# Approximate values from a learned model for real and hypothetical materials (not simulated directly)

| Crystal | Symmetry | Functional | Resistivity times mean free path along worst axis [×10⁻¹⁶ Ω m²] |
|---|---|---|---|
| Nb2V11 | Imm2 | ML-r²SCAN | 23.8 |
| Sm2Ni7Fe3 | P6/mmm | ML-r²SCAN | 21.3 |